Estimated by a model fitted to DFT

According to ML-HSE06 hybrid DFT, Be on Si's site next to Sn on Si's site in α-quartz SiO2 [P3221] (remark: shallow levels aren't counted) has a (−/2−) level relative to the valence band maximum of 3.13 eV.
At the ML-predicted HSE06 hybrid DFT level, a Fe-for-Ga substitution neighboring an interstitial Cl atom (Fe_Ga–Cl_i) in gallium nitride GaN shows a pairing energy for Fe_Ga^{0} + Cl_i^{-} ⇌ (Fe_Ga-Cl_i)^{-} (> 0 is attractive) of 0.81 eV.
At the ML-HSE06 hybrid DFT level, a Ru-for-Si substitution neighboring a S-for-C substitution (Ru_Si–S_C) in zinc-blende SiC shows a pairing energy for Ru_Si^{0} + S_C^{2+} + e⁻ ⇌ (Ru_Si-S_C)^{+} (> 0 is attractive) of 0.93 eV.
At the ML-estimated HSE06 hybrid DFT level, a Ca-for-Zr substitution neighboring a F-for-O substitution (Ca_Zr–F_O) in hafnium zirconium oxide HfZrO4 [Pc] (modeled as an ordered alloy) shows a pairing energy for Ca_Zr^{0} + F_O^{+} ⇌ (Ca_Zr-F_O)^{+} (> 0 is attractive) of 0.53 eV.
According to ML-HSE06 hybrid DFT, a Nb-for-Al substitution neighboring a missing O atom (Nb_Al–v_O) in corundum (Al2O3) has a pairing energy for Nb_Al^{-} + v_O^{0} ⇌ (Nb_Al-v_O)^{-} (> 0 is attractive) of 2.01 eV.
At the ML-HSE06 hybrid DFT level, an Al-for-Mo substitution neighboring an Al-for-Mo substitution (Al_Mo–Al_Mo) in 2H-MoS2 [P63/mmc] (remark: shallow levels aren't counted) shows a (−/2−) level relative to the valence band maximum of 0.28 eV.
At the ML-predicted HSE06 hybrid DFT level, a Se-for-O substitution neighboring a missing O atom (Se_O–v_O) in ferroelectric orthorhombic HfO2 shows a pairing energy for Se_O^{0} + v_O^{+} ⇌ (Se_O-v_O)^{+} (> 0 is attractive) of 0.86 eV.
According to ML-predicted HSE06 hybrid DFT, a K-for-Ga substitution neighboring a Sn-for-Ga substitution (K_Ga–Sn_Ga) in gallium arsenide GaAs has a pairing energy for Fermi level in the middle of the gap (> 0 is attractive) of 0.51 eV.